# Neural-network predictions for materials that may not exist (not calculations)

| Compound | Symmetry | Case | Theory | Remark | Result |
|---|---|---|---|---|---|
| Al(001) on Al-ended Ti2AlC(0001) (211 MAX structure) | - | - | ML-r2SCAN+rVV10 | this method failed a lab check | interface separation energy 2.20 J m⁻² |
| Al<sub>2</sub>PtRu<sub>3</sub>Y<sub>2</sub>Sr | F-43m | - | ML-r²SCAN | - | bulk elastic modulus 120 GPa |
| lithium magnesium bromide (Li<sub>2</sub>MgBr<sub>4</sub>) | Pbam | - | ML-HSE06 | - | estimated band gap E<sub>g</sub> 5.62 eV |
| potassium yttrium hafnium silicide (K<sub>3</sub>Y<sub>2</sub>HfSi<sub>6</sub>) | C2/m | - | ML-r2SCAN+rVV10 | - | estimated band gap E<sub>g</sub> 0.00 eV |
| C<sub>9</sub>H<sub>10</sub>N<sub>2</sub> | P2<sub>1</sub> | - | ML-r²SCAN | - | E<sub>form</sub> -0.02 eV per atom |
| C<sub>9</sub>H<sub>7</sub>AgO<sub>7</sub> | P-1 | - | ML-r2SCAN+rVV10 | - | bulk elastic modulus 25.0 GPa |
| Zn-Al compound Zn<sub>7</sub>Al | I4/mmm | - | ML-r²SCAN | - | E<sub>form</sub> 0.05 eV per atom |
| ZrY2 | P6/mmm | (21-31) surface | ML-r2SCAN+rVV10 | - | WF 3.18 eV |
| titanium zinc molybdenum nitride (Ti<sub>2</sub>Zn<sub>9</sub>MoN<sub>10</sub>) | P1 | zinc vacancy hopping, ion charge: 2, path: the easiest | ML-r2SCAN on a learned potential's paths | - | activation barrier for hopping 1.09 eV |
| In0.4375Al0.5625As0.75Sb0.25/In0.8125Al0.1875As on GaAs0.25Sb0.75(001) | - | - | ML-HSE06 + spin-orbit coupling | this method failed a lab check | conduction band offset ΔE<sub>c</sub> (positive if lower in In<sub>0.4375</sub>Al<sub>0.5625</sub>As<sub>0.75</sub>Sb<sub>0.25</sub>) -0.55 eV |
| rhodium phosphide (RhP<sub>2</sub>) | P2<sub>1</sub>/c | (10-1) surface | ML-r²SCAN | - | ionization potential (IP) 5.38 eV |
| C<sub>2</sub>H<sub>2</sub>Cl<sub>3</sub>RbO<sub>4</sub>S(001) surface | P2<sub>1</sub>/c | from the bulk band edges | ML-HSE06 | - | ionization potential (IP) 7.64 eV |